Machine-learning estimates, not calculations

Calculations on the Si-on-Al substitution adjacent to As at a site normally held by N in w-AlN with estimated HSE06 yield an association energy for As_N(+1) + Si_Al(+1) → As_N–Si_Al(+2) of -0.31 eV.
With surrogate HSE06, we obtain for As_int in charge state +5 in Y3Al5O12 (garnet) a migration barrier of 1.65 eV.
Calculations on Sb_Y + V_Y complex in charge state -3 in YOF (R-3m) (rhombohedral) with surrogate r2SCAN yield a migration enthalpy of 3.11 eV.
Calculations on Te in place of one O atom paired with a Cu atom at an interstitial site in monoclinic HfO2 with ML-HSE06 yield a binding energy of the complex formed via Te_O(0) + Cu_i(+1) → Te_O–Cu_i(+1) of 0.76 eV.
With ML-predicted HSE06, we obtain for Ag on the Zr site next to an extra, interstitial F atom in Hf0.5Zr0.5O2 in hafnia's polar orthorhombic form, with Hf and Zr in alternate (001) planes a binding energy (positive if they attract) (Fermi level at mid-gap) of 0.17 eV.
Calculations on S_int carrying total charge 0 in Y2O3 (bixbyite) with ML-estimated r2SCAN yield a rate-limiting migration barrier of 1.21 eV.
Calculations on N on C's site next to Pt on C's site in 4H-SiC with surrogate HSE06 (remark: shallow levels aren't counted) yield an energy of the +3/+2 transition below the conduction band bottom of 2.84 eV.
With ML-HSE06, we obtain for Nb substituting for Si paired with a Li_i interstitial in α-quartz SiO2 a pair binding energy (Nb_Si(-1) + Li_i(-1) → Nb_Si–Li_i(-2)) of 0.49 eV.
Calculations on the nearest-neighbour configuration of Na substituting for Ga and the Fe_Ga substitutional defect in zinc-blende GaSb with ML-estimated HSE06 yield a binding energy when E_F lies at mid-gap of -0.35 eV.
Calculations on Cl at an interstitial site with F substituting for O as its nearest neighbour in rutile TiO2 (P42/mnm) with surrogate HSE06 yield a binding energy of the pair in charge state -1 of 0.21 eV.
Calculations on P on the Ga site paired with P in place of one O atom in InGaZnO4 (P2/m) (an ordered alloy) with surrogate HSE06 yield a binding energy, neutral complex from neutral partners of 2.38 eV.
Calculations on Ge(i)(0) in BN (F-43m) (zinc-blende) with surrogate r2SCAN yield a migration barrier of 1.63 eV.
Calculations on Sr occupying one Si site in the first coordination shell of the Te_N substitutional defect in orthorhombic Si2N2O with ML-estimated HSE06 yield a binding energy for Sr_Si(+1) + Te_N(+2) → Sr_Si–Te_N(+3) of 2.67 eV.
Calculations on Cu at a site normally held by In as a nearest neighbour of the F_i defect in bixbyite In2O3 with ML-HSE06 (remark: shallow levels aren't counted) yield a charge transition level (-2/-3) below the conduction band minimum of 0.28 eV.
Calculations on Pt on Si's site next to interstitial Fe in diamond cubic Si with ML-HSE06 yield a binding energy of the neutral pair of 0.99 eV.
With estimated HSE06, we obtain for the nearest-neighbour configuration of the Si-on-Ca substitution and an extra F atom between lattice sites in α-CaF2 a pair binding energy for a Fermi level at the conduction band's bottom of -0.37 eV.